Estimated by a model fitted to DFT

1. monoclinic HfO2 (P21/c), one C atom in an interstitial position adjacent to one Ba atom in place of a host Hf atom: ML-HSE06 stabilization energy of the pair in Ba_Hf(-2) + C_i(-1) → Ba_Hf–C_i(-3) 0.29 eV